{"compound": "Cs3Cu2I5", "space_group": "Pnma", "method": "ML-r2SCAN+rVV10", "energy separation to the next conduction band of the same spin [eV]": 0.15}
{"compound": "Ba₂MnMoN₄", "space_group": "No. 59", "method": "ML-DFT-r2SCAN", "energy separation to the next conduction band of the same spin [eV]": 0.09}